Estimates, from a fitted model

ML-estimated electron affinity [eV]
SnP$_2$H$_5$CBr$_3$ is 3.54
Li$_8$SiSb$_4$ is 2.98
Ga$_2$CoBr$_8$ (C2/m) is 4.12
Ag$_{10}$S$_3$I$_3$Br is 4.03
Pd$_{0.9}$Ni$_{0.1}$Se is 5.05
KAu is 2.02
Zn1.64Sn0.36N2 is 3.93
K$_2$ZnAgSe$_5$C$_5$N$_5$ is 2.44
RbAg is 1.97
CuIn$_3$As$_2$O$_2$ is 4.14
Hf3Zn2Cd6Te14 is 4.26
PtSe1.8O0.2 is 4.63